ML-r2SCAN+rVV10 gives C32H28Cl4CuB6O2 (P-1) a predicted VBM–CBM gap of 1.2 eV.
ML-r2SCAN+rVV10 gives WSe2O6 (Pa-3) a predicted VBM–CBM gap of 1.6 eV.